Estimated by a model fitted to DFT

| crystal | method | remark | work of separation W_sep [J/m2] |
|---|---|---|---|
| cubic RbBr(100) with a cubic LaSn3(110) overlayer | ML-predicted r2SCAN+rVV10 | this method failed a lab check: work of separation | 0.4 |